Estimated by a model fitted to DFT

formula & theory & remark & ideal work of separation [J m-2] \\
\hline
RbLaSe$_{2}$(0001) [R$\bar{3}$m] deposited on SrCl$_{2}$(111) [Fm$\bar{3}$m] & ML-predicted r2SCAN+rVV10 & - & 0.16 \\
IrO$_{2}$(101) [P4$_{2}$/mnm] deposited on BaI$_{2}$(001) [Pnma] & ML-predicted r2SCAN+rVV10 & this method failed a lab check: work of separation & 0.83 \\
I4/mmm In(101) on Pm-3m TbHg(111) & ML-predicted r2SCAN+rVV10 & - & 2.01 \\
Pd(110) [Fm$\bar{3}$m] deposited on LiZnP(110) [F$\bar{4}$3m] & ML-predicted r2SCAN+rVV10 & this method failed a lab check: work of separation & 2.79 \\